Surrogate-model predictions

compound & method & remark & result \\
\hline
P-6m2 TaN(10-11) on Fm-3m PtIn2(111) & surrogate r2SCAN+rVV10 & - & interface separation energy 3 J/m² \\
hexagonal Be(0001) with a tetragonal WSi2(101) overlayer & surrogate r2SCAN+rVV10 & - & interface separation energy 2.7 J/m² \\
PbFCl-type NdSF(001) with a fcc Cu(100) overlayer & surrogate r2SCAN+rVV10 & this method failed a lab check: work of separation & interface separation energy 1.32 J/m² \\
HfGeO4(001) covered by Pb(111) & surrogate r2SCAN+rVV10 & this method failed a lab check: a work of adhesion's change between two substrates & work of interfacial separation per unit area 0.47 J/m² \\
cubic Ge(100) with a tetragonal VNi3(001) overlayer & surrogate r2SCAN+rVV10 & this method failed a lab check: work of separation & interface separation energy 2.94 J/m² \\
face-centered cubic Au(100) with a hexagonal AuSn(10-11) overlayer & surrogate r2SCAN+rVV10 & - & interface separation energy 1.9 J/m² \\
scheelite ZrGeO4(001) with a trirutile MgSb2O6(001) overlayer & surrogate r2SCAN+rVV10 & - & interface separation energy 2.99 J/m² \\
FeB-type ZrGe(110) with a L12-ordered CuAu3(100) overlayer & surrogate r2SCAN+rVV10 & - & interface separation energy 2.66 J/m² \\